Predictions of a model fitted to DFT for materials that may not exist:

[ML-r2SCAN+rVV10] glassy Si₀.₅₉La₀.₂₁B₀.₁₅Zr₀.₀₅O₀.₅₁₂N₀.₈₇₂ (remark: a learned potential made the glass): formation energy = -1.9 eV per atom
[ML-r²SCAN] glassy (Bi₂O₃)₀.₄(ZrO₂)₀.₅₇₁(La₂O₃)₀.₀₂₉ (remark: a learned potential made the glass): static dielectric constant = 25
[ML-r²SCAN] TaMo7N12 [Cm]: incompressibility = 278 GPa
[ML-r2SCAN with hybrid band edges] a-Hf₀.₈Sr₀.₂O₁.₈ on a 4H-SiC substrate (remark: a learned potential made the glass; this method failed a lab check): electron barrier height = 0.7 eV